Estimates for ideal, clean interfaces

P4/mbm Ta3B2(110) on Fm-3m Mg2Si(110) / ML-predicted r2SCAN+rVV10 (remark: this method failed a lab check: work of separation) / work of separation (WoS) 3.08 J/m2
P63/mmc Zr(10-11) on P63/m Nb3S4(10-10) / ML-predicted r2SCAN+rVV10 / work of separation (WoS) 2.79 J/m2
P6/mmm HfB2(10-11)/I41/amd Sn(101) / ML-predicted r2SCAN+rVV10 / work of separation (WoS) 2.04 J/m2
La(001)/HfSi2(111) interface / ML-predicted r2SCAN+rVV10 (remark: this method has passed no lab check, and failed one on pairs that react) / interfacial cleavage energy 2.91 J/m2
P63/mmc Ta3AlC2(0001)/Fm-3m HfN(100) / ML-predicted r2SCAN+rVV10 / work of separation (WoS) 2.91 J/m2
K(110)/Mo2C(111) interface / ML-predicted r2SCAN+rVV10 (remark: this method has passed no lab check, and failed one on pairs that react) / interfacial cleavage energy 1.02 J/m2
Fd-3m LaPt2(111)/Pnma YFeO3(110) / ML-predicted r2SCAN+rVV10 (remark: this method failed a lab check: work of separation) / work of separation (WoS) 2.73 J/m2
Pm-3m NiAl(110)/I4/mcm Cr5B3(112) / ML-predicted r2SCAN+rVV10 / work of separation (WoS) 4.25 J/m2
Fd-3m LaMg2(110) on P63/mmc Dy(0001) / ML-predicted r2SCAN+rVV10 / work of separation (WoS) 1.93 J/m2
Ir(001) on Mo-ended Mo3Si(001) (A15 structure) / ML-predicted r2SCAN+rVV10 (remark: this method has passed no lab check, and failed one on pairs that react) / interfacial cleavage energy 5.46 J/m2
P-62m TaN(10-10)/P-421c Pd4S(100) / ML-predicted r2SCAN+rVV10 / work of separation (WoS) 4.21 J/m2
Mg(0001)/corundum-structured In2O3(11−20) interface / ML-predicted r2SCAN+rVV10 (remark: this method failed a lab check: a work of adhesion's change between two substrates) / interfacial cleavage energy 2.15 J/m2